Properties predicted by machine learning for known or invented materials (not simulated directly)

We ran ML-HSE06 + SOC on the Si₁₋ₓGeₓ (x = 0.40625)/Si₁₋ₓGeₓ (x = 0.75) heterojunction, strained to Si₀.₅Ge₀.₅ (001) (remark: this method failed a lab check) and found that its barrier height for holes going from Si₀.₅₉₃₇₅Ge₀.₄₀₆₂₅ to Si₀.₂₅Ge₀.₇₅ is -0.33 eV.

When the ZnO/AlₓGa₁₋ₓN (x = 0.1875) heterojunction, strained to Al₀.₁₈₇₅Ga₀.₈₁₂₅N (0001) is calculated with ML-HSE06 + SOC (remark: this method failed a lab check), the barrier height for holes going from ZnO to Al₀.₁₈₇₅Ga₀.₈₁₂₅N is 0.24 eV.

When the In₀.₆₂₅Ga₀.₃₇₅As₀.₆₈₇₅P₀.₃₁₂₅/InₓGa₁₋ₓAs (x = 0.4375) heterojunction, strained to Ge (110) is calculated with ML-HSE06 + SOC (remark: this method failed a lab check), the barrier height for holes going from In₀.₆₂₅Ga₀.₃₇₅As₀.₆₈₇₅P₀.₃₁₂₅ to In₀.₄₃₇₅Ga₀.₅₆₂₅As is -0.10 eV.

We ran ML-HSE06 + SOC on the InₓAl₁₋ₓN (x = 0.375)/InₓGa₁₋ₓN (x = 0.1875) heterojunction, strained to GaN (101̄0) (remark: this method failed a lab check) and found that its barrier height for holes going from In₀.₃₇₅Al₀.₆₂₅N to In₀.₁₈₇₅Ga₀.₈₁₂₅N is -0.18 eV.

We ran ML-HSE06 + SOC on the GaAs/In₀.₆₈₇₅Ga₀.₃₁₂₅As₀.₀₆₂₅P₀.₉₃₇₅ heterojunction, strained to GaSb (001) (remark: this method failed a lab check) and found that its barrier height for holes going from GaAs to In₀.₆₈₇₅Ga₀.₃₁₂₅As₀.₀₆₂₅P₀.₉₃₇₅ is 0.40 eV.

We ran ML-HSE06 + SOC on In0.3125Ga0.6875As/Al0.25Ga0.75As0.625Sb0.375 on GaP0.125Sb0.875(110) (remark: this method failed a lab check) and found that its barrier height for holes going from In₀.₃₁₂₅Ga₀.₆₈₇₅As to Al₀.₂₅Ga₀.₇₅As₀.₆₂₅Sb₀.₃₇₅ is -0.14 eV.

We ran ML-HSE06 + SOC on the GaSb/Al₀.₆₂₅Ga₀.₃₇₅As₀.₁₈₇₅Sb₀.₈₁₂₅ heterojunction, strained to InP (001) (remark: this method failed a lab check) and found that its barrier height for holes going from GaSb to Al₀.₆₂₅Ga₀.₃₇₅As₀.₁₈₇₅Sb₀.₈₁₂₅ is 0.44 eV.

We ran ML-HSE06 + SOC on the InₓGa₁₋ₓP (x = 0.125)/InₓGa₁₋ₓP (x = 0.25) heterojunction, strained to Al₀.₂₅Ga₀.₇₅P (001) (remark: this method failed a lab check) and found that its barrier height for holes going from In₀.₁₂₅Ga₀.₈₇₅P to In₀.₂₅Ga₀.₇₅P is -0.06 eV.

When the ZnSe/InₓAl₁₋ₓAs (x = 0.25) heterojunction, strained to Zn₀.₈₇₅Cd₀.₁₂₅Se (001) is calculated with ML-HSE06 + SOC (remark: this method failed a lab check), the barrier height for holes going from ZnSe to In₀.₂₅Al₀.₇₅As is -0.61 eV.

When the Ge₁₋ₓSnₓ (x = 0.03125)/AlₓGa₁₋ₓAs (x = 0.625) heterojunction, strained to Si₀.₄₃₇₅Ge₀.₅₆₂₅ (001) is calculated with ML-HSE06 + SOC (remark: this method failed a lab check), the barrier height for holes going from Ge₀.₉₆₈₇₅Sn₀.₀₃₁₂₅ to Al₀.₆₂₅Ga₀.₃₇₅As is 1.06 eV.

We ran ML-HSE06 + SOC on the AlP₁₋ₓSbₓ (x = 0.25)/GaAs₁₋ₓPₓ (x = 0.5625) heterojunction, strained to GaAs (110) (remark: this method failed a lab check) and found that its barrier height for holes going from AlP₀.₇₅Sb₀.₂₅ to GaAs₀.₄₃₇₅P₀.₅₆₂₅ is -0.17 eV.

We ran ML-HSE06 + SOC on the InAs₁₋ₓPₓ (x = 0.25)/AlAs₁₋ₓSbₓ (x = 0.5) heterojunction, strained to GaSb (001) (remark: this method failed a lab check) and found that its barrier height for holes going from InAs₀.₇₅P₀.₂₅ to AlAs₀.₅Sb₀.₅ is -0.07 eV.